Crystal & Theory & Remark & Average bond length [Å] \\
\hline
amorphous indium tin gallium aluminum oxide (Sn/(In+Sn+Ga+Al) = 0.26, Ga/(In+Sn+Ga+Al) = 0.11, Al/(In+Sn+Ga+Al) = 0.05) & ML-r²SCAN+rVV10 & a learned potential made the glass & 2.095 \\
amorphous silicon calcium aluminum oxide (Ca/(Si+Ca+Al) = 0.38, Al/(Si+Ca+Al) = 0.15) & ML-r²SCAN+rVV10 & a learned potential made the glass & 2.019 \\
a-Ga–Hf–S (48 at.% Ga, 19 at.% Hf and 33 at.% S) & ML-r²SCAN+rVV10 & a learned potential made the glass & 2.562 \\
amorphous titanium indium tin oxide (In/(Ti+In+Sn) = 0.29, Sn/(Ti+In+Sn) = 0.19) & ML-r²SCAN+rVV10 & a learned potential made the glass & 2.044 \\
Co–Ti–Si metallic glass (80 at.% Co, 14 at.% Ti and 6 at.% Si) & ML-r2SCAN meta-GGA & a learned potential made the glass & 2.554 \\
amorphous Ni55Ca26Si19 oxide & ML-r²SCAN+rVV10 & a learned potential made the glass & 2.119 \\
Ti–Ir–Cu–Ta metallic glass (40 at.% Ti, 33 at.% Ir, 17 at.% Cu and 10 at.% Ta) & ML-r2SCAN meta-GGA & a learned potential made the glass & 2.790 \\
amorphous Hf35Al34Nb31 oxide & ML-r²SCAN+rVV10 & a learned potential made the glass & 1.985 \\
amorphous hafnium titanium lanthanum oxide (Ti/(Hf+Ti+La) = 0.19, La/(Hf+Ti+La) = 0.13) & ML-r²SCAN+rVV10 & a learned potential made the glass & 2.141 \\
Ta–Al metallic glass (91 at.% Ta and 9 at.% Al) & ML-r2SCAN meta-GGA & a learned potential made the glass & 2.977 \\
amorphous tin gallium zirconium oxide (Ga/(Sn+Ga+Zr) = 0.25, Zr/(Sn+Ga+Zr) = 0.07) & ML-r²SCAN+rVV10 & a learned potential made the glass & 2.038 \\
Ni–Co–B metallic glass (50 at.% Ni, 29 at.% Co and 21 at.% B) & ML-r2SCAN meta-GGA & a learned potential made the glass & 2.381 \\